Predictions of a model fitted to DFT for possibly hypothetical materials (not first-principles results):

Within ML-HSE06, B24H34N2O12 (P-1, triclinic) is found to have an estimated band gap of 5.64 eV.
Pd4Pt5 (Immm, orthorhombic) was studied in ML-HSE06, where its estimated band gap equals 0.00 eV.
Within ML-HSE06, CoMnS4 (P21/c, monoclinic) is found to have an estimated band gap of 0.27 eV.
Within ML-HSE06, O4RbSn (P4/nbm, tetragonal) is found to have an estimated band gap of 3.11 eV.
GeSc8Te2 (Cmcm, orthorhombic) was studied in ML-HSE06, where its estimated band gap equals 0.00 eV.
AsCuZn (P63mc, hexagonal) was studied in ML-HSE06, where its estimated band gap equals 0.00 eV.
Al2O5Sr2 (Pbca, orthorhombic) was studied in an ML model of an optimally tuned hybrid with spin-orbit coupling, where its estimated band gap equals 7.03 eV.
NdPrTe2 (P63mc, hexagonal) was studied in ML-HSE06 (remark: 4f levels left out), where its estimated band gap equals 0.00 eV.
Ag16BiGe7O32Sn8 (I-4, tetragonal) was studied in ML-HSE06, where its estimated band gap equals 0.04 eV.
ordered Sr0.5Ca1.5Nb2ScZr7 (Cm, monoclinic) was studied in ML-HSE06, where its estimated band gap equals 0.00 eV.
Within ML-HSE06, zinc indate (ZnIn2O4) (Imma, orthorhombic) is found to have an estimated band gap of 2.12 eV.
In4LiP3STe (Imm2, orthorhombic) was studied in ML-HSE06, where its estimated band gap equals 1.37 eV.